At the ML-r²SCAN + SOC level, Ba7Sr7Mn8O30 (P21/c) shows a linear spin-splitting coefficient of the conduction band of 0.000 eV Å.